Throughout this document, values are a machine-learned model's estimates of what the named functional would produce, not calculations or measurements. Some random noise has been added.

Turning to a substitutional Fe atom next to substitutional Fe in germanium (remark: all defects neutral), the surrogate HSE06 binding energy amounts to 1.25 eV.
Density functional theory with surrogate HSE06 puts the binding energy (drop in energy from two distant neutral defects to one neutral pair) for Bi substituting for P and the W interstitial on neighbouring sites in GaP (F-43m) at 0.0 eV.
For the defect-defect binding energy for substitutional Ni and Ru at an interstitial site on neighbouring sites in Ge (Fd-3m) (remark: all defects neutral), the surrogate HSE06 value is 1.6 eV.
When an interstitial W atom at the buried interface of Hf (hcp)-covered Si(110) (remark: an idealized interface) is treated with surrogate r2SCAN, the dopant segregation energy is -4.3 eV.
This section concerns Co at an interstitial site placed at the LaGa2 (relaxed from COD 8101139)-on-Si(110) interface (remark: an idealized interface), whose interface segregation energy in surrogate r2SCAN is about -2.0 eV.
Method: surrogate HSE06; property: neutral-pair binding energy; structure: a single Bi atom replacing O adjacent to Nb at an interstitial site in bixbyite Y2O3; value: about 3.6 eV.
What does surrogate HSE06 give for the defect-pair binding energy (all species neutral, positive for attraction) of the H_i defect adjacent to the Ta interstitial in 4H-SiC? 2.0 eV.
Evaluating the complex binding energy (sum of the two neutral formation energies minus that of the neutral pair) for SnO2 (P42/mnm) containing an interstitial Ni atom and the Se-on-O substitution as nearest neighbours with surrogate HSE06 gives 0.3 eV.
Checked the surrogate r2SCAN interfacial dopant segregation energy for one Pd atom in an interstitial position at the plane of contact between VIr3 and Si(111) (remark: an idealized interface) and got -1.96 eV.
